Estimates, from a fitted model

# ML-estimated volume per atom [Å³]; ML-estimated melting point [K]; ML-estimated heat of formation [eV/atom]; ML-estimated bulk modulus [gigapascals]
Ba3Cr2Si3O12, 13.69 1988 -3.11 110
Bi4BaTe7, 34.7 992 -0.45 35
Ta4Fe3As2P3, 14.15 1807 -0.69 200
Mg7As4O16F2, 11.41 1710 -2.55 100
ZnBi2GaO5, 14.27 1294 -1.55 80
orthorhombic CoTmC2 (Amm2, #38), 11.62 1952 -0.45 180
Na3PClO4, 14.50 1125 -2.36 43
Ag2NaSbO4, 13.91 1191 -1.18 90
TlNaS, 25.7 814 -0.76 20
Ca2NaReO6, 12.36 1689 -2.52 100
CuCoS2O6, 12.16 871 -1.27 58
C2Br6Zn, 29.8 375 -0.31 9
Ce2Cd17, 22.5 957 -0.18 59
TiB11H15C4Br6, 13.02 578 -0.36 14
Ba3SCl2O5, 20.4 1353 -2.77 44
BiTiTa2Ca4O5, 16.00 1917 -2.46 110
Zn3Si16H14O12, 14.43 694 -0.99 28
PbPd, 20.9 965 -0.36 90
CsBN5H, 15.46 721 -0.19 19
InAsH5NO5, 10.13 721 -1.09 36
VH8C12NF2, 10.67 571 -0.22 14
SmTeBr7, 35.0 651 -1.15 13
WBiClO3, 17.00 1025 -1.67 52
Cu4Sr2SiGe4O16, 13.19 1618 -2.00 79